Surrogate-model predictions

estimated r2SCAN+rVV10 predicts that the cubic Pd3Sn (110)/rhombohedral NiS (02-21) interface has a work of separation of 2.2 J/m2.
estimated r2SCAN+rVV10 predicts that the β′-TaRu (101)/tetragonal FeF2 (001) interface (remark: this method failed a lab check: work of separation) has a work of separation of 2.7 J/m2.
estimated r2SCAN+rVV10 predicts that the cubic PtAl (100)/trigonal Ta2C (0001) interface has a work of separation of 4.2 J/m2.
estimated r2SCAN+rVV10 gives the cubic FeCo (110)/rhombohedral RbErS2 (10-14) interface (remark: this method failed a lab check: work of separation) a work of separation of 1.5 J/m2.
estimated r2SCAN+rVV10 predicts that the bcc W (110)/tetragonal BaNb4O6 (100) interface has a work of separation of 3.6 J/m2.
estimated r2SCAN+rVV10 predicts that the fcc Ni (111)/orthorhombic SrN6 (011) interface (remark: this method failed a lab check: work of separation) has a work of separation of 0.7 J/m2.
estimated r2SCAN+rVV10 gives the tetragonal Fe2B (101)/hexagonal YCu5 (10-10) interface a work of separation of 3.1 J/m2.
estimated r2SCAN+rVV10 predicts that the orthorhombic BaAu2P4 (011)/trigonal MgBr2 (0001) interface has a work of separation of 0.2 J/m2.
estimated r2SCAN+rVV10 gives I4/mmm TaNi2(001) on P4/nmm ZrSiSe(001) a work of separation of 1.7 J/m2.
estimated r2SCAN+rVV10 predicts that the rutile RuO2 (100)/tetragonal ZrSiS (001) interface has a work of separation of 1.1 J/m2.
estimated r2SCAN+rVV10 gives the α2-Ti3Al (20-21)/bcc Na (111) interface a work of separation of 1.2 J/m2.
estimated r2SCAN+rVV10 gives the orthorhombic SrZrO3 (001)/orthorhombic LaYO3 (001) interface a work of separation of 2.7 J/m2.
estimated r2SCAN+rVV10 predicts that the orthorhombic Sb2Se3 (100)/orthorhombic AlInN2 (100) [wurtzite (11-20)] interface has a work of separation of 0.6 J/m2.
estimated r2SCAN+rVV10 gives the fcc Cu (111)/cubic CdF2 (110) interface (remark: this method failed a lab check: work of separation) a work of separation of 1 J/m2.
estimated r2SCAN+rVV10 gives the cubic CoSi (100)/B2 TbMg (100) interface a work of separation of 3.2 J/m2.
estimated r2SCAN+rVV10 gives the cubic BaMoO3 (100)/tetragonal BaTiO3 (100) interface (remark: this method failed a lab check: work of separation) a work of separation of 3 J/m2.
estimated r2SCAN+rVV10 gives the hexagonal Ru7B3 (0001)/rhombohedral KSmS2 (0001) interface (remark: this method failed a lab check: work of separation) a work of separation of 0.6 J/m2.
estimated r2SCAN+rVV10 predicts that Sr (111) bonded to polar orthorhombic hafnia-type HfO2 (110) (remark: this method failed a lab check: a work of adhesion's change between two substrates) has a work of separation of 1.5 J/m2.
estimated r2SCAN+rVV10 gives P6/mmm YSi2(10-10) on Pm-3m Pd3Sn(100) a work of separation of 4.7 J/m2.
estimated r2SCAN+rVV10 predicts that the hexagonal KSnAs (10-10)/tetragonal Ba2ZnN2 (001) interface has a work of separation of 1 J/m2.
estimated r2SCAN+rVV10 predicts that the hexagonal TaSi2 (10-11)/SnSe (100) [Pnma] interface (remark: this method failed a lab check: work of separation) has a work of separation of 1.1 J/m2.
estimated r2SCAN+rVV10 predicts that the rhombohedral TlErS2 (0001)/rhombohedral RbHoS2 (0001) interface has a work of separation of 0.7 J/m2.
estimated r2SCAN+rVV10 predicts that the cubic PdCu3 (111)/cubic HfB12 (111) interface has a work of separation of 4.2 J/m2.
estimated r2SCAN+rVV10 gives Fm-3m Co2FeAl(110) on Pm-3m MgPd(110) a work of separation of 3.2 J/m2.
estimated r2SCAN+rVV10 gives Ir (111) bonded to Nb2C (0001) (remark: this method has passed no lab check, and failed one on pairs that react) a work of separation of 6.2 J/m2.
estimated r2SCAN+rVV10 predicts that Im-3m Mo(110) on Imma BaAg2(112) has a work of separation of 2.3 J/m2.
estimated r2SCAN+rVV10 predicts that the pyrite-type PdAs2 (100)/orthorhombic In4Se3 (010) interface (remark: this method failed a lab check: work of separation) has a work of separation of 0.5 J/m2.
estimated r2SCAN+rVV10 predicts that Pm-3m TiRe(110) on I4/mcm SrS2(100) (remark: this method failed a lab check: work of separation) has a work of separation of 3 J/m2.
estimated r2SCAN+rVV10 predicts that the cubic K2O (111)/zinc-blende AlSb (111)B interface has a work of separation of 1.3 J/m2.
estimated r2SCAN+rVV10 gives TiAl(101) on Sr-ended SrZrO3(010) (orthorhombic perovskite structure) (remark: this method failed a lab check: a work of adhesion's change between two substrates) a work of separation of 1.1 J/m2.
estimated r2SCAN+rVV10 predicts that the cubic NaCl (100)/orthorhombic Rb2Se3 (010) interface has a work of separation of 0.3 J/m2.
estimated r2SCAN+rVV10 gives the fcc Pb (111)/SiC (111)A [F-43m] interface (remark: this method failed a lab check: work of separation) a work of separation of 2.1 J/m2.